Learned estimates of DFT results for possibly hypothetical materials.

[ML-HSE] Ga3ZrN4 (Pm-3m): estimated electronic band gap = 0.00 eV
[ML-HSE] Zn₃Cd₃H₁₀Ru₃C₃N₂₀ (P1̄): estimated electronic band gap = 2.64 eV
[ML-HSE] PdGe₁₀N₂H₁₀Br₆ (P1̄): estimated electronic band gap = 1.79 eV
[ML-HSE] PbGa₂O₅ (Pnma): estimated electronic band gap = 2.21 eV
[ML-HSE] Bi2Pd2USe4 (C2/m): estimated electronic band gap = 0.00 eV
[ML-HSE] Sr₄Si₂S (I4/mmm): estimated electronic band gap = 0.07 eV
[ML-HSE] Ba₆SbS₂Cl₃ (P3m1): estimated electronic band gap = 0.00 eV
[ML-HSE] Cs₂ScRe(CN)₆ (Fm3̄m): estimated electronic band gap = 3.30 eV
[ML-HSE] Ni₂LaCd₂Si₂O₈(AsO₄) (Ibca): estimated electronic band gap = 3.94 eV
[ML-HSE] KRbNa₂Pu₂F₁₂ (C222₁): estimated electronic band gap = 3.93 eV
[ML-GW (G0W0@r2SCAN)] Y₄Ta₆Ni₁₂O₃₃ (P1): estimated electronic band gap = 3.33 eV
[ML-HSE] MgSnO2(OH)2 (P21/c): estimated electronic band gap = 4.77 eV
[ML-HSE] AlSb(BO3)2 (R-3): estimated electronic band gap = 4.82 eV
[ML-HSE] Ba₂Sr₆LaSbS₈ (P1): estimated electronic band gap = 1.71 eV
[ML-G0W0 with spin-orbit coupling] Ca₆NbSn₁₀P₃O₃₆ (P4₃32): estimated electronic band gap = 5.34 eV
[ML-HSE] Nd₂MgTiO₆ (P2₁) (remark: 4f levels left out): estimated electronic band gap = 5.06 eV
[ML-HSE] In2VO4(PO4) (Pnma): estimated electronic band gap = 4.66 eV
[ML-HSE] Na₂Cu₃HfF₁₂ (Pnma): estimated electronic band gap = 4.96 eV
[ML-HSE] Rh₄Si₃O₁₂ (I4̄2d): estimated electronic band gap = 3.02 eV
[ML-HSE] YSbSiO6 (P21/c): estimated electronic band gap = 5.26 eV
[ML-HSE] Hf₈Mo₁₆O₆₃S (R3): estimated electronic band gap = 3.57 eV
[ML-HSE] Mg₈Te₃SeS₄ (P1): estimated electronic band gap = 3.30 eV
[ML-HSE] CdSb₂Cl₂ (P2₁/m): estimated electronic band gap = 1.22 eV
[ML-G0W0 with spin-orbit coupling] Ge2Se5 (R32): estimated electronic band gap = 2.58 eV